Estimated by a model fitted to DFT

1. SnO2, Re_Sn–V_Sn pair [-1], rutile: ML-predicted r2SCAN kinetic barrier to long-range diffusion 3.93 eV
2. wurtzite ZnO (P63mc), extra C atom between lattice sites next to one C atom in an interstitial position: ML-HSE06 binding energy of the complex formed via C_i(0) + C_i(0) → C_i–C_i(0) 2.05 eV
3. hexagonal La2O3, single K interstitial immediately neighbouring an empty O lattice site: ML-estimated HSE06 pair binding energy (v_O(0) + K_i(+1) → v_O–K_i(+1)) 0.37 eV
4. monoclinic ZrO2 (P21/c), C_O-Na_i pair: surrogate HSE06 (remark: shallow levels aren't counted) position of the +4/-1 level above the VBM 2.73 eV
5. monoclinic HfO2, substitutional La on the Hf site immediately neighbouring the Hf vacancy: ML-predicted HSE06 charge-neutral pair binding energy 1.35 eV
6. wurtzite GaN, As on N's site next to W on Ga's site: estimated HSE06 binding energy (positive if they attract) (As_N(0) + W_Ga(0) → As_N–W_Ga(0)) 0.62 eV
7. MgO (Fm-3m), Al_Mg-S_O pair: estimated HSE06 defect-pair binding energy for Al_Mg(+1) + S_O(0) → Al_Mg–S_O(+1) 0.26 eV
8. diamond-cubic Ge, complex of a single P atom replacing Ge and the O-on-Ge substitution at nearest-neighbour separation: ML-HSE06 binding energy for E_F pinned at the conduction band's bottom 1.41 eV
9. zinc-blende GaAs, first-neighbour pair formed by Se substituting for As and the C_i defect: ML-estimated HSE06 (remark: shallow levels aren't counted) transition level above valence band (+1/0) 0.69 eV
10. rhombohedral LaAlO3 (R-3c), La monovacancy paired with a single La vacancy at nearest-neighbour distance: ML-predicted HSE06 (remark: shallow levels aren't counted) transition level above valence band (-5/-6) 1.59 eV
11. 4H-SiC, 1NN complex of Al substituting for C with substitutional Al on the Si site: ML-HSE06 complex binding energy, Al_C(+1) + Al_Si(-1) → Al_C–Al_Si(0) 1.03 eV
12. HfSiO4 (I41/amd), nearest-neighbour configuration of an extra Ni atom between lattice sites and an interstitial K atom: ML-predicted HSE06 (remark: shallow levels aren't counted) (+3/+2) level measured from the valence band maximum 2.13 eV
13. zinc-blende SiGe (F-43m), one Ga atom in place of a host Si atom next to La occupying one Ge site, an ordered alloy: estimated HSE06 E_B (neutral) 1.06 eV
14. Hf0.5Zr0.5O2 in hafnia's polar orthorhombic form, with Hf and Zr in alternate (001) planes, Fe_Hf-Ga_Hf complex: ML-estimated HSE06 (remark: shallow levels aren't counted) transition level above valence band (+1/0) 0.71 eV
15. h-BN, complex of W on the B site and interstitial Li: ML-HSE06 (remark: shallow levels aren't counted) ε(-1/-2) referenced to the valence band edge 5.5 eV
16. Sc2O3 (Ia-3), Li(Sc) diffusing via V(Sc) with charge -5, bixbyite: surrogate r2SCAN rate-limiting migration barrier 1.84 eV
17. beta-Si3N4 (P63/m), B_Si-Be_Si complex: ML-predicted HSE06 complex binding energy, B_Si(0) + Be_Si(0) → B_Si–Be_Si(0) 0.95 eV
18. sapphire (Al2O3), first-neighbour pair formed by an extra Li atom between lattice sites and Fe substituting for Al: estimated HSE06 (remark: shallow levels aren't counted) -1/-2 charge-state transition energy above the VBM 8.04 eV
19. Si, N at an interstitial site complexed with vanadium at an interstitial site: estimated hybrid DFT (HSE06) binding energy (positive if they attract) (N_i(-1) + vanadium_i(+1) → N_i–vanadium_i(0)) 2.29 eV
20. alpha-quartz SiO2 (P3221), P on the Si sublattice paired with a single N interstitial at nearest-neighbour distance: ML-HSE06 binding energy with the Fermi level at the valence band's top -1.98 eV
21. 2H-WS2 (P63/mmc), complex of the Re_W substitutional defect and substitutional La on the W site at nearest-neighbour separation: ML-HSE06 binding energy (positive if they attract) (Fermi level at the conduction band's bottom) 0.65 eV
22. rutile GeO2, complex of a single Cl interstitial and interstitial Li at nearest-neighbour separation: surrogate HSE06 equilibrium binding energy at the valence band's top -0.2 eV
23. β-Ga2O3 (C2/m), one Cd atom in place of a host Ga atom paired with one P atom in place of a host O atom at nearest-neighbour distance: ML-estimated HSE06 neutral-state association energy 2.18 eV
24. tetragonal SrTiO3, Ge in place of one Ti atom next to the Ti vacancy: ML-predicted HSE06 (remark: shallow levels aren't counted) ε(0/-4) − E_V 1.27 eV